A fitted model's guesses (not simulated directly)

Ta(110) on PbWO4(101) (scheelite structure) by ML-r2SCAN+rVV10 with HSE06 band edges → Schottky barrier Φn 1.28 eV
I4/mmm OsAl2(001) on F-43m SiC(110), fit 4 by ML-r2SCAN+rVV10 with HSE06 band edges → valence band offset ΔEv (positive if lower in SiC) 0.85 eV
KSr₃SbO₆ in P2₁/m by ML-r2SCAN meta-GGA → heat of formation -2.51 eV per atom
a-SiO₂/a-HfO₂ interface with Lu–Nb oxide interlayer (cation ratio 50:50) by ML-r2SCAN meta-GGA (remark: a learned potential made the glass; this method failed a lab check; the HfO2 is largely crystalline) → gate threshold voltage shift -0.066 V
La₃Pd₂Ge₂ in Immm by ML-r2SCAN meta-GGA → estimated bandgap 0.00 eV
K₂SrO₂ (01-1) in P-1, from the bulk band edges by ML-HSE06 hybrid DFT → ionization potential (IP) 2.88 eV
V₂C/H-terminated diamond(110) by ML-r2SCAN with HSE06 band edges (remark: this method failed a lab check) → Schottky barrier Φn 4.85 eV
BrNi₃ (111) in Pm-3m by ML-r2SCAN meta-GGA → workfunction 4.54 eV
SrGaTaO₅ in C2/c, Ba(Sr) center by ML-r2SCAN with HSE06 band edges (remark: further charges may be stable) → ε(1+/0) − Ev 1.01 eV
NbRh/ZnO(000-1) by ML-r2SCAN meta-GGA → specific interface energy γi -1.11 J m-2
K₂PbSc₂O₆ in C2/m, Vac(K) center by ML-HSE06 hybrid DFT (remark: further charges may be stable) → ε(0/1-) − Ev 0.68 eV
Pnnm OsSb2(010) on R-3m Bi2Te2S(0001) by ML-r2SCAN+rVV10 with HSE06 band edges → valence band offset ΔEv (positive if lower in Bi₂Te₂S) 0.03 eV